Surrogate-model predictions

## I4/mmm Bi2O2Se(103) on C2 BaTi2O5(001)
ML-predicted r2SCAN+rVV10 results
work of separation per unit area: 0.8 J/m2

## hexagonal NbSe₂ (0001) grown on orthorhombic SrRuO₃ (010)
ML-predicted r2SCAN+rVV10 results
work of separation per unit area: 1 J/m2

## cubic Ti₃InN (110) grown on tetragonal FePt (101)
ML-predicted r2SCAN+rVV10 results
work of separation per unit area: 4.1 J/m2

## hexagonal WS₂ (0001) grown on orthorhombic La₂TiO₅ (100)
ML-predicted r2SCAN+rVV10 results
work of separation per unit area: 0.4 J/m2

## tetragonal Nb₂₁S₈ (100) grown on cubic Ni (100)
ML-predicted r2SCAN+rVV10 results
work of separation per unit area: 4 J/m2

## tetragonal Fe₂B (001) grown on orthorhombic Sr₃P₄ (110)
ML-predicted r2SCAN+rVV10 results
remark: this method failed a lab check: work of separation
work of separation per unit area: 1.4 J/m2

## orthorhombic BaPd (010) grown on tetragonal ScPO₄ (110)
ML-predicted r2SCAN+rVV10 results
remark: this method failed a lab check: work of separation
work of separation per unit area: 0.7 J/m2

## orthorhombic V₃B₄ (110) grown on tetragonal Ca₄Sb₂O (001)
ML-predicted r2SCAN+rVV10 results
remark: this method failed a lab check: work of separation
work of separation per unit area: 1.3 J/m2

## cubic PtAl (110) grown on cubic KH (110)
ML-predicted r2SCAN+rVV10 results
remark: this method failed a lab check: work of separation
work of separation per unit area: 1.1 J/m2

## tetragonal FePt (100) grown on monoclinic SnNb₂O₆ (100)
ML-predicted r2SCAN+rVV10 results
remark: this method failed a lab check: work of separation
work of separation per unit area: 1.3 J/m2

## cubic Li (110) grown on cubic ScAl₃ (111)
ML-predicted r2SCAN+rVV10 results
work of separation per unit area: 1.5 J/m2

## Fm-3m LaS(100) on P-3m1 Ta2C(01-11)
ML-predicted r2SCAN+rVV10 results
work of separation per unit area: 1.7 J/m2

## Pmmn RuB2(110) on I4/mmm TiAl3(112)
ML-predicted r2SCAN+rVV10 results
work of separation per unit area: 3.7 J/m2

## cubic ZrRu (100) grown on hexagonal TaGe₂ (0001)
ML-predicted r2SCAN+rVV10 results
work of separation per unit area: 4.2 J/m2

## tetragonal Sn (101) grown on cubic RaF₂ (111)
ML-predicted r2SCAN+rVV10 results
remark: this method failed a lab check: work of separation
work of separation per unit area: 0.7 J/m2

## cubic TbZn (110) grown on cubic NbFeSb (110)
ML-predicted r2SCAN+rVV10 results
remark: this method failed a lab check: work of separation
work of separation per unit area: 2.7 J/m2